Surrogate-model predictions

| Formula | Functional | Remark | Result |
|---|---|---|---|
| P63/m Nb3S4(11-20) on Fm-3m ZrC(100) | ML-estimated r2SCAN+rVV10 | - | work of separation per unit area 1.3 J/m² |
| Pm-3m LaSn3(100)/P63/m Nb3S4(11-20) stack | ML-estimated r2SCAN+rVV10 | - | work of separation per unit area 1.24 J/m² |
| P63/mmc PtSn(10-10)/I4/mmm Mn3Ga(001) stack | ML-estimated r2SCAN+rVV10 | - | work of separation per unit area 2.43 J/m² |
| Pnma Ir2Si(001)/Pnma Ca3AsN(100) stack | ML-estimated r2SCAN+rVV10 | this method failed a lab check: work of separation | work of separation per unit area 2.02 J/m² |
| Pnma Ni2Si(001)/Fm-3m Co2MnSn(110) stack | ML-estimated r2SCAN+rVV10 | - | work of separation per unit area 3.54 J/m² |
| P4/mmm TiAl(101)/R-3c InF3(01-12) stack | ML-estimated r2SCAN+rVV10 | this method failed a lab check: work of separation | work of separation per unit area 2.02 J/m² |
| I41md TaP(103)/Cmcm CrB(111) stack | ML-estimated r2SCAN+rVV10 | - | work of separation per unit area 2.94 J/m² |
| Pm-3m PrMg(110)/I4/m Ti5Se4(100) stack | ML-estimated r2SCAN+rVV10 | - | work of separation per unit area 1.19 J/m² |
| F-43m CdSe(100)/I4/mmm PbF4(001) stack | ML-estimated r2SCAN+rVV10 | - | work of separation per unit area 0.79 J/m² |
| R3m MoS2(0001)/I41/a SrMoO4(001) stack | ML-estimated r2SCAN+rVV10 | - | work of separation per unit area 0.32 J/m² |
| I4/mmm NbPd3(001)/R-3m CaGa2As2(10-14) stack | ML-estimated r2SCAN+rVV10 | this method failed a lab check: work of separation | work of separation per unit area 2.19 J/m² |
| Fm-3m Yb(100)/Fm-3m MgO(100) stack | ML-estimated r2SCAN+rVV10 | this method failed a lab check: work of separation | work of separation per unit area 0.41 J/m² |
| Fm-3m Th(100)/Fd-3m ZnGa2O4(100) stack | ML-estimated r2SCAN+rVV10 | this method failed a lab check: work of separation | work of separation per unit area 3.36 J/m² |
| Fm-3m Pd(100)/Pnnm Pd2B(010) stack | ML-estimated r2SCAN+rVV10 | - | work of separation per unit area 3.28 J/m² |
| Li(110) on LaGaO3(010) (orthorhombic perovskite structure) | ML-estimated r2SCAN+rVV10 | this method failed a lab check: a work of adhesion's change between two substrates | interface separation energy 3.24 J/m² |
| P6/mmm LaGa2(10-12)/P4/mmm MnPt(110) stack | ML-estimated r2SCAN+rVV10 | - | work of separation per unit area 2.78 J/m² |